These calculated values have been blurred a little, so none is exact.

The approximate r²SCAN data give the ΔE$_{seg}$ (Al$_{0.5}$Ga$_{0.5}$As bulk → interface) for Cu_i at the Al$_{0.5}$Ga$_{0.5}$As/GaAs(001) heterointerface (0.78×10¹⁴ cm⁻²) as about 0.0 eV.
Result for Sn migration by the vacancy mechanism in Rh (Fm-3m, fcc, on Rh's site, paired with a vacancy of Rh), approximate r²SCAN level, E$_b$ (solute–vacancy, positive = attractive): 0.30 eV.
In the approximate r²SCAN description of beryllium substituted for aluminum or gallium at the interface between Al$_{0.25}$Ga$_{0.75}$As and the GaAs(001) substrate (1.56×10¹⁴ cm⁻²), the ΔE$_{seg}$ (GaAs bulk → interface) is 0.10 eV.
For the $\mathrm{S_{O}}$-$\mathrm{Al_{Ga}}$ associate in beta-Ga$_2$O$_3$, the minimum energy found with respect to the nearest pair for charge 0 and defect–defect distance 3.53 Å expected from approximate r²SCAN is about 0.03 eV.
Entry for the interface of GaP with Al$_{0.8125}$Ga$_{0.1875}$P on a (001) GaP substrate: approximate HSE06 + SOC valence band offset (GaP relative to Al$_{0.8125}$Ga$_{0.1875}$P) = about 0.5 eV.
The approximate r²SCAN+rVV10 with HSE06 band edges functional places the valence band offset (CdPSe$_3$ relative to MoTeSe) for MoTeSe/CdPSe$_3$ bilayer (remark: this method failed a lab check: barrier for holes) at -0.7 eV.
The short answer is that the approximate r²SCAN minimum energy found with respect to the nearest pair for charge -2 and defect–defect distance 4.78 Å for the $\mathrm{Si_{As}}$-$\mathrm{C_{As}}$ associate in c-BAs is about -0.4 eV.
The table lists the approximate HSE06 binding energy E$_b$ (positive if bound) for ($\mathrm{N_{O}}$-$\mathrm{Va_{O}}$) (q = +1) formed from $\mathrm{N_{O}}$ (q = -1) + $\mathrm{Va_{O}}$ (q = +2) for the $\mathrm{Va_{O}}$-$\mathrm{N_{O}}$ associate in cubic Sc$_2$O$_3$ as about 0.91 eV.
The approximate r²SCAN+rVV10 with HSE06 band edges number for the valence band offset (LuNiSb relative to Ba$_2$PdF$_6$) of F-43m LuNiSb(100) on Cmce Ba2PdF6(100) is 2.67 eV.
